{"compound": "RbHoTl₂HgBr₈", "space_group": "C2/c", "system": "(110) surface", "method": "ML-r2SCAN+rVV10", "remark": "4f levels left out", "ionisation energy [eV]": 6.54}
{"compound": "Cs₂Zn(N₃)₄", "space_group": "Pca2₁", "system": "(110) surface", "method": "ML-r2SCAN", "ionisation energy [eV]": 5.26}
{"compound": "Ag2ZnGeSe2S2", "space_group": "Pmn21", "system": "(010) surface", "method": "ML-r2SCAN", "ionisation energy [eV]": 5.44}
{"compound": "Sr₃CdO₄", "space_group": "C2/m", "system": "(311̄) surface", "method": "ML-r2SCAN", "ionisation energy [eV]": 3.92}
{"compound": "MgBeSi2Ag4S8", "space_group": "P-1", "system": "(210) surface", "method": "ML-r2SCAN", "ionisation energy [eV]": 5.95}
{"compound": "Li2CdSiTe4", "space_group": "Pmn21", "system": "(010) surface", "method": "ML-r2SCAN+rVV10", "ionisation energy [eV]": 5.34}
{"compound": "SrClF", "space_group": "P4/nmm", "system": "(103) surface", "method": "ML-r2SCAN+rVV10", "ionisation energy [eV]": 6.81}
{"compound": "BaMnPF", "space_group": "P4/nmm", "system": "(102) surface", "method": "ML-r2SCAN", "ionisation energy [eV]": 3.22}
{"compound": "C5H12GaN", "space_group": "P21/c", "system": "(010) surface", "method": "ML-r2SCAN+rVV10", "ionisation energy [eV]": 5.56}
{"compound": "In₄TeS₅", "space_group": "Pmmn", "system": "(021) surface", "method": "ML-r2SCAN+rVV10", "ionisation energy [eV]": 6.21}
{"compound": "MnFeSiO5", "space_group": "Pnnm", "system": "(211) surface", "method": "ML-r2SCAN+U", "ionisation energy [eV]": 6.69}
{"compound": "LaPaN₂Te", "space_group": "I4mm", "system": "(001) surface", "method": "ML-r2SCAN", "ionisation energy [eV]": 5.93}
{"compound": "Sr2LaAgF8", "space_group": "I4/mmm", "system": "(001) surface", "method": "ML-r2SCAN", "ionisation energy [eV]": 6.31}
{"compound": "Ca₂CuCl₅", "space_group": "P1̄", "system": "(001) surface", "method": "ML-r2SCAN+rVV10", "ionisation energy [eV]": 5.99}
{"compound": "RaGa₄O₇", "space_group": "Pnma", "system": "(110) surface", "method": "ML-r2SCAN", "ionisation energy [eV]": 5.93}
{"compound": "SmBiSe3", "space_group": "P63/m", "system": "(12-31) surface", "method": "ML-r2SCAN+rVV10", "remark": "4f levels left out", "ionisation energy [eV]": 5.51}
{"compound": "Hg3V2O8", "space_group": "P21", "system": "(10-2) surface", "method": "ML-r2SCAN", "ionisation energy [eV]": 7.27}
{"compound": "TlAg₃S₂", "space_group": "P3̄m1", "system": "(101̄0) surface", "method": "ML-r2SCAN", "ionisation energy [eV]": 4.99}
{"compound": "Cs2NaOsO6", "space_group": "P1", "system": "(100) surface", "method": "ML-r2SCAN+U+rVV10", "ionisation energy [eV]": 4.04}
{"compound": "NaHf₂RuO₇", "space_group": "Cmcm", "system": "(100) surface", "method": "ML-r2SCAN+rVV10", "ionisation energy [eV]": 5.60}
{"compound": "InFeO3", "space_group": "P6322", "system": "(0001) surface", "method": "ML-r2SCAN", "ionisation energy [eV]": 5.57}
{"compound": "Rb₅P₂I", "space_group": "Cc", "system": "(311̄) surface", "method": "ML-r2SCAN+rVV10", "ionisation energy [eV]": 1.75}
{"compound": "LiCaN", "space_group": "Pnma", "system": "(010) surface", "method": "ML-r2SCAN", "ionisation energy [eV]": 2.95}
{"compound": "MgCdZnO₃", "space_group": "P2₁/m", "system": "(103̄) surface", "method": "ML-r2SCAN", "ionisation energy [eV]": 5.39}
{"compound": "MnSc₂O₅", "space_group": "R3̄m", "system": "(0001) surface", "method": "ML-r2SCAN+U", "ionisation energy [eV]": 7.66}
{"compound": "Y₁₂Sc₃AlO₂₈", "space_group": "C2/m", "system": "(301̄) surface", "method": "ML-r2SCAN", "ionisation energy [eV]": 5.51}
{"compound": "Ba2SrMgSi2O8", "space_group": "P-3m1", "system": "(0001) surface", "method": "ML-r2SCAN", "ionisation energy [eV]": 4.96}
{"compound": "RbZr2(PO4)3", "space_group": "R-3c", "system": "(10-14) surface", "method": "ML-r2SCAN+U", "ionisation energy [eV]": 6.37}
{"compound": "MgCl₂·12H₂O", "space_group": "P2₁/c", "system": "(100) surface", "method": "ML-r2SCAN", "ionisation energy [eV]": 6.78}
{"compound": "SrC2", "space_group": "Cmce", "system": "(311) surface", "method": "ML-r2SCAN+rVV10", "ionisation energy [eV]": 4.56}
{"compound": "CsNaMoO₄", "space_group": "P2", "system": "(001) surface", "method": "ML-r2SCAN+rVV10", "ionisation energy [eV]": 6.17}
{"compound": "Y₂₄Al₇WO₄₈", "space_group": "P1", "system": "(011̄) surface", "method": "ML-r2SCAN", "ionisation energy [eV]": 3.17}